Formula  Method  Remark  Result
TiN(001)/Pb-terminated PbTiO3(100)  ML-r2SCAN+rVV10  this method failed a lab check  work of separation 0.75 J/m²
interface of In0.9375Al0.0625As0.875Sb0.125 with GaAs1−xSbx (x = 0.9375) (substrate: AlSb(001))  ML-HSE06 with spin–orbit coupling  this method failed a lab check  electron barrier from the first layer into the second 0.64 eV